Estimated by a model fitted to DFT

formula; functional; remark; interfacial work of separation [J/m²]
Ir3Si4(100) (Pnma)/Ti2AlN(0001) (P6_3/mmc); ML-estimated r²SCAN+rVV10; -; 4.6
PdAs2(110) (Pa-3)/Rh2S3(001) (Pbcn); ML-estimated r²SCAN+rVV10; this method failed a lab check: work of separation; 1.9